# Properties predicted by machine learning for known or invented materials

Calculations on Ir(111) on InTaO<sub>4</sub>(−111) (wolframite type) with ML-r2SCAN+rVV10 with HSE06 band edges yield a φ<sub>Bn</sub> of 2.42 eV.